Machine-learning estimates, not calculations

cubic RuAl(111) on trigonal Li2CeP2(0001) by estimated r2SCAN+rVV10 (remark: this method failed a lab check: work of separation) => work of interfacial separation 3.63 J/m²
monoclinic CuAl(10-1) on orthorhombic Ca2Sn(001) by estimated r2SCAN+rVV10 (remark: this method failed a lab check: work of separation) => work of interfacial separation 1.73 J/m²
cubic Na(110) on cubic BaSnO3(100) by estimated r2SCAN+rVV10 (remark: this method failed a lab check: work of separation) => work of interfacial separation 1.84 J/m²
I4/mcm Ta2Ni(101) on Pm-3m CoAl(100) by estimated r2SCAN+rVV10 => work of interfacial separation 5.94 J/m²